{"formula": "SrNi2Sn2O7", "sg": "I4/mmm", "xc": "ML-r2SCAN+U", "estimated band gap [eV]": 2.12}
{"formula": "MnCaI2BrF", "sg": "Cmm2, No. 35", "xc": "ML-r2SCAN+U", "estimated band gap [eV]": 3.45}
{"formula": "CaMnAl4GeO3(PO4)3(OH)5", "sg": "C2/m", "xc": "ML-r2SCAN+U", "estimated band gap [eV]": 4.37}
{"formula": "Pt3Zr2Au5", "sg": "P4/mmm, No. 123", "xc": "ML-DFT-r2SCAN", "estimated band gap [eV]": 0.00}
{"formula": "MnV72Ge23N24", "sg": "Fmm2, No. 42", "xc": "ML-DFT-r2SCAN", "estimated band gap [eV]": 0.00}
{"formula": "GaRbGe4Se10", "sg": "I-4, No. 82", "xc": "ML-r2SCAN+rVV10", "estimated band gap [eV]": 2.16}
{"formula": "scandium trifluoride", "sg": "P-31c, No. 163", "xc": "ML-DFT-r2SCAN", "estimated band gap [eV]": 7.28}
{"formula": "Rb2SiGe5", "sg": "C2", "xc": "ML-r2SCAN+rVV10", "estimated band gap [eV]": 0.96}
{"formula": "In27Er2TeSe25", "sg": "Cm, No. 8", "xc": "ML-r2SCAN+rVV10", "remark": "4f levels left out", "estimated band gap [eV]": 0.00}
{"formula": "Ni4Nb4Ru", "sg": "Fmmm", "xc": "ML-DFT-r2SCAN", "estimated band gap [eV]": 0.00}
{"formula": "Ca2Pd3Sn", "sg": "R-3m", "xc": "ML-DFT-r2SCAN", "estimated band gap [eV]": 0.00}
{"formula": "Be2Mg2Ba", "sg": "C2/m, No. 12", "xc": "ML-DFT-r2SCAN", "estimated band gap [eV]": 0.00}
{"formula": "MoTiLi2O6", "sg": "R3, No. 146", "xc": "ML-DFT-r2SCAN", "estimated band gap [eV]": 2.99}
{"formula": "Co3NiNa4O8", "sg": "R-3m, No. 166", "xc": "ML-r2SCAN+U", "estimated band gap [eV]": 0.46}
{"formula": "ZnY2Li6", "sg": "P-3m1, No. 164", "xc": "ML-DFT-r2SCAN", "estimated band gap [eV]": 0.00}
{"formula": "AuSbF6", "sg": "C2/c, No. 15", "xc": "ML-DFT-r2SCAN", "estimated band gap [eV]": 1.47}